Estimates, from a fitted model

# ML-estimated melting point [K]; ML-estimated coefficient of thermal conductivity [W/m·K]; ML-estimated Debye θ [K]
SiFN 1300, 21.1, 640
Se5O4Br22 300, 0.61, 110
Mn2Pb (space group Pnma) 1100, 5.6, 200
CBr (space group P21/c) 580, 2.61, 170
Eu0.95Ba0.05O 2300, 2.16, 340
Cu0.98Ag0.02I 870, 1.28, 170
Ir0.9P0.1 2300, 28.2, 340
Ag3PSe3 780, 0.313, 130
Ho3Sb 2000, 3.83, 210
Cs3NdH6 840, 1.37, 170
Y0.8Eu0.2Pd3S4 1500, 3.05, 270
YbMg 960, 32.1, 190
Ca2V2Te2O9 1400, 1.78, 360
Cu2FeGePdSe6 890, 1.42, 220
PAgN2 1300, 4.68, 510
As0.7Zr0.3 1700, 4.94, 370
TlIr6Si6 1700, 15.5, 310
Cs0.3In0.7Tl0.89Cl3 670, 0.424, 140
Ca3I4Br2 1000, 1.37, 140
KTlF4 860, 1.49, 220
IF 350, 1.21, 140
RhBr3 730, 1.96, 160
Ca2Cu3O2 1400, 15.0, 370
CeAs2 (space group No. 191) 1700, 2.50, 270
Na0.5Cs0.5Br 850, 0.72, 150
KEuSbI6 720, 0.469, 100
BaPd4 1700, 32.2, 230
Ir4Pb5 1200, 8.8, 170
Co3Hg2Se2 930, 1.70, 180
Sb0.93Bi0.07SI 700, 0.79, 150
Ba3Mn4Zn5F24 1100, 1.43, 330
K3ErBr6 970, 0.80, 150